# Predictions of a model fitted to DFT for known or invented materials (not first-principles results)

We ran ML-r2SCAN on V in Ta at 600 K and found that its Gibbs free energy of grain boundary segregation is -0.36 eV.